Estimated by a model fitted to DFT

Cu2O (Pn-3m), Cl_i-N_i complex
functional: surrogate HSE06
binding energy (positive if they attract) (between neutral defects): 1.53 eV

Nb (Im-3m), Pd hopping via vacancies, bcc, on Nb's site, paired with a vacancy of Nb
functional: ML-r2SCAN
migration barrier: 1.25 eV